# A fitted model's guesses for real and hypothetical materials (not first-principles results)

With ML-r2SCAN meta-GGA, we obtain for Bi4Se5 in P4/mmm, tetragonal a ρ(300 K) of 83 μΩ-cm. With ML-r2SCAN meta-GGA, we obtain for Zn/Ba site exchange in BaSrCa2Zn in P4/mmm, tetragonal (charge: 0) an antisite pair formation energy (nearby sites) of 1.84 eV. With ML-r²SCAN+rVV10 with HSE06 band edges, we obtain for ML MoSSe (S side down) on a Tl(0001) electrode (remark: this method failed a lab check) an n-type Schottky barrier of 0.17 eV. Calculations on Sr5As3F in P63/mcm with ML-HSE06 hybrid DFT yield a high-frequency dielectric constant ε_∞ of 7.50. Calculations on Al in dilute solid solution in iridium (Ir) in Fm-3m, cubic with ML-r2SCAN meta-GGA yield a solution enthalpy referenced to the pure solute element of -1.69 eV. With ML-r²SCAN+rVV10 with HSE06 band edges, we obtain for ML GaTe on a Cu3Au(111) electrode (remark: this method failed a lab check) an n-type Schottky barrier of 0.55 eV. With ML-r²SCAN+rVV10 with HSE06 band edges, we obtain for Immm Sr2PdO3(001) contacted by Pmmn Cu3Sn(021) (remark: this method failed a lab check) an n-type Schottky barrier of 0.54 eV. Calculations on a vacancy on the bromine sublattice in TbRh2O4Br in P4/mmm, tetragonal with ML-r²SCAN with HSE06 band edges (remark: further charges may be stable; 4f levels left out) yield a (+1/0) thermodynamic transition level above the valence band edge of 1.46 eV.